ML estimates (not simulated directly).

When amorphous Sb27Ge5Te68 is calculated with ML-r²SCAN+rVV10 (remark: a learned potential made the glass), the formation energy E_f is 0.03 eV/atom.

When amorphous strontium boron oxide (B/(Sr+B) = 0.12) is calculated with ML-r²SCAN+rVV10 (remark: a learned potential made the glass), the formation energy E_f is -2.91 eV/atom.

When amorphous Ge–As–Se (9 at.% Ge, 61 at.% As and 30 at.% Se) is calculated with ML-r²SCAN+rVV10 (remark: a learned potential made the glass), the formation energy E_f is 0.03 eV/atom.

When amorphous Sb39S36Se25 is calculated with ML-r²SCAN+rVV10 (remark: a learned potential made the glass), the formation energy E_f is -0.19 eV/atom.

We ran ML-r²SCAN+rVV10 on amorphous BInSnOx (B:In:Sn = 57:37:6) (remark: a learned potential made the glass) and found that its formation energy E_f is -2.22 eV/atom.

We ran ML-r²SCAN+rVV10 on amorphous Se52Mg26Na22 oxide (remark: a learned potential made the glass) and found that its formation energy E_f is -1.73 eV/atom.

We ran ML-r²SCAN+rVV10 on amorphous Sn96Ti4 oxide (remark: a learned potential made the glass) and found that its formation energy E_f is -1.79 eV/atom.

When amorphous ZrSnYPbOx (Zr:Sn:Y:Pb = 35:26:25:14) is calculated with ML-r²SCAN+rVV10 (remark: a learned potential made the glass), the formation energy E_f is -2.99 eV/atom.

When amorphous Si28S72 is calculated with ML-r²SCAN+rVV10 (remark: a learned potential made the glass), the formation energy E_f is -0.55 eV/atom.

We ran ML-r²SCAN+rVV10 on amorphous silicon strontium oxide (Sr/(Si+Sr) = 0.03) (remark: a learned potential made the glass) and found that its formation energy E_f is -2.99 eV/atom.

We ran ML-r²SCAN+rVV10 on amorphous SiBAlCaOx (Si:B:Al:Ca = 42:25:17:16) (remark: a learned potential made the glass) and found that its formation energy E_f is -2.98 eV/atom.

We ran ML-r2SCAN on amorphous Ni–Ti–Al (46 at.% Ni, 38 at.% Ti and 16 at.% Al) (remark: a learned potential made the glass) and found that its formation energy E_f is -0.35 eV/atom.

When amorphous Fe58B24Zr11Ta7 is calculated with ML-r2SCAN (remark: a learned potential made the glass), the formation energy E_f is -0.06 eV/atom.

When amorphous Ti73Pd21Si6 oxynitride with 36% N is calculated with ML-r²SCAN+rVV10 (remark: a learned potential made the glass), the formation energy E_f is -2.29 eV/atom.

We ran ML-r²SCAN+rVV10 on amorphous aluminum (mass density 2.554 g cm⁻³) (remark: a learned potential made the glass) and found that its formation energy E_f is 0.13 eV/atom.

When amorphous Fe–Zr–B (80 at.% Fe, 7 at.% Zr and 13 at.% B) is calculated with ML-r2SCAN (remark: a learned potential made the glass), the formation energy E_f is 0.05 eV/atom.

We ran ML-r²SCAN+rVV10 on amorphous LaZrTaOx (La:Zr:Ta = 57:39:4) (remark: a learned potential made the glass) and found that its formation energy E_f is -3.70 eV/atom.

When amorphous ZnTaInOx (Zn:Ta:In = 75:14:11) is calculated with ML-r²SCAN+rVV10 (remark: a learned potential made the glass), the formation energy E_f is -1.91 eV/atom.

When amorphous In53Zn23Sn16Ge8 oxide is calculated with ML-r²SCAN+rVV10 (remark: a learned potential made the glass), the formation energy E_f is -1.74 eV/atom.

When amorphous Hf40Ti32Pb28 oxide is calculated with ML-r²SCAN+rVV10 (remark: a learned potential made the glass), the formation energy E_f is -3.09 eV/atom.

We ran ML-r²SCAN+rVV10 on amorphous W67Ni23La10 oxide (remark: a learned potential made the glass) and found that its formation energy E_f is -2.33 eV/atom.

We ran ML-r²SCAN+rVV10 on amorphous titanium tellurium oxide (Te/(Ti+Te) = 0.39) (remark: a learned potential made the glass) and found that its formation energy E_f is -2.42 eV/atom.

We ran ML-r²SCAN+rVV10 on amorphous Mg-Zr-O-N (cation ratio Mg:Zr = 77:23, N/(N+O) = 0.37) (remark: a learned potential made the glass) and found that its formation energy E_f is -2.27 eV/atom.

We ran ML-r2SCAN on amorphous Fe–Co–Hf–B (71 at.% Fe, 18 at.% Co, 4 at.% Hf and 7 at.% B) (remark: a learned potential made the glass) and found that its formation energy E_f is 0.06 eV/atom.